Surrogate-model predictions

| Compound | Symmetry | Case | Method | Remark | Result |
|---|---|---|---|---|---|
| bixbyite In2O3 | Ia-3 | As_O-Ni_i complex | ML-HSE06 | - | binding energy in the neutral charge state 1.43 eV |
| Hf0.5Zr0.5O2 in hafnia's polar orthorhombic form, with Hf and Zr in alternate (001) planes | - | one Mg atom in place of a host Hf atom in the first coordination shell of F at an interstitial site | surrogate HSE06 | shallow levels aren't counted | transition level above valence band (-1/-3) 1.81 eV |
| germanium | - | Ag_Ge-Ga_Ge complex | ML-predicted HSE06 | - | binding energy with the Fermi level at the valence band's top 0.55 eV |
| wurtzite GaN | P63mc | one W atom in place of a host Ga atom with Si at a site normally held by Ga as its nearest neighbour | ML-estimated HSE06 | - | neutral complex dissociation energy 0.13 eV |